| formula | symmetry | case | theory | remark | E(0/+1) - E_VBM [eV] |
|---|---|---|---|---|---|
| ZnSc2O4 | Fd-3m | Sn_Zn defect | ML-HSE06 | further charges may be stable | 3.77 |
| Cu2WS4 | I-42m | F_S defect | ML-HSE06 | further charges may be stable | 1.25 |
| BaOs2O6 | P-31m | O_i defect | ML-PBE0 | further charges may be stable | 0.75 |
| Sr2B(CO3)2F3 | Pbcn | V_O defect | ML-HSE06 | further charges may be stable | 2.89 |
| CaV2O6 | C2/m | Pd_V defect | ML-r2SCAN with HSE06 band edges | further charges may be stable | 1.54 |
| MgF2 | P4_2/mnm | Cl_F defect | ML-r2SCAN with HSE06 band edges | further charges may be stable | 1.73 |
| Os2Si3 | Pbcn | Bi_Si defect | ML-r2SCAN with HSE06 band edges | further charges may be stable | 1.33 |
| Zn2SnTiP4 | I-4 | O on P's site | ML-HSE06 | further charges may be stable | 0.84 |
| Ge2Se5 | I41/acd | Se vacancy | ML-HSE06 | further charges may be stable | 0.36 |
| Na5Li3Nb2H3N7 | Pnma | O_N defect | ML-HSE06 | further charges may be stable | 2.90 |
| MgCO3 | R-3c | F_O defect | ML-r2SCAN with HSE06 band edges | further charges may be stable | 4.10 |
| Ba3GaAs3 | Cmce | N_As defect | ML-HSE06 | further charges may be stable | 0.16 |
| AlWO4 | C2/m | Cl_O defect | ML-r2SCAN with HSE06 band edges | further charges may be stable | 1.66 |
| SiC | P6_3mc | N_C defect | ML-r2SCAN | further charges may be stable | 2.88 |
| CaMnSiS4 | Ama2 | Pd_Si defect | ML-HSE06 | further charges may be stable | 0.56 |
| Sr2CaMoO6 | P21/c | interstitial H | ML-r2SCAN with HSE06 band edges | further charges may be stable | 3.18 |
| Ba2ZnN2 | I4/mmm | Al_Zn defect | ML-HSE06 | further charges may be stable | 0.97 |
| epsilon-GaSe | - | F_Se defect | ML-HSE06 | further charges may be stable | 0.77 |
| Zn4CdGe2Se5S2 | C2 | Zn_Se defect | ML-DD-RSH-CAM | further charges may be stable | 1.24 |
| InGaS2 | P2_1/m | F_S defect | ML-r2SCAN+rVV10 with HSE06 band edges | further charges may be stable | 1.49 |
| CaB2C2 | I4/mcm | V on Ca's site | ML-HSE06 | further charges may be stable | 0.31 |
| CuInSiS4 | I-4 | Ge_In defect | ML-HSE06 | further charges may be stable | 1.74 |
| K3Sb | Fm-3m | V_Sb defect | ML-HSE06 | further charges may be stable | 1.53 |